{"formula": "BiPO4", "sg": "I41/amd", "case": "at 300 K", "xc": "ML-r²SCAN", "isotopically pure lattice thermal conductivity [W/(m K)]": 3.9}
{"formula": "Hg2SnSe4", "sg": "I-4", "case": "at 300 K", "xc": "ML-r2SCAN+rVV10", "isotopically pure lattice thermal conductivity [W/(m K)]": 1.00}
{"formula": "Bi6In10Te9As6Se6", "sg": "P-3c1", "case": "temperature: 300", "xc": "ML-r²SCAN", "mean lattice thermal conductivity with one isotope of each element at 300 K by the Boltzmann equation in r2SCAN [W/(m K)]": 1.06}
{"formula": "NiCaGe2Se6", "sg": "C2/c", "case": "temperature: 300 K", "xc": "ML-r2SCAN+U", "isotopically pure lattice thermal conductivity [W/(m K)]": 1.10}
{"formula": "As2Se2S", "sg": "R-3m", "case": "temperature: 300 K", "xc": "ML-r2SCAN+rVV10", "isotopically pure lattice thermal conductivity [W/(m K)]": 1.72}
{"formula": "Hg2Ag2SiSe3S2", "sg": "P1", "xc": "ML-r2SCAN+rVV10", "mean lattice thermal conductivity with one isotope of each element at 300 K by the Boltzmann equation in r2SCAN [W/(m K)]": 0.261}
{"formula": "BaPbHf2Y4O12", "sg": "P21", "xc": "ML-r²SCAN", "mean lattice thermal conductivity with one isotope of each element at 300 K by the Boltzmann equation in r2SCAN [W/(m K)]": 1.65}
{"formula": "Mn2SrSbP", "sg": "I4mm", "case": "temperature: 300 K", "xc": "ML-r²SCAN", "isotopically pure lattice thermal conductivity [W/(m K)]": 2.59}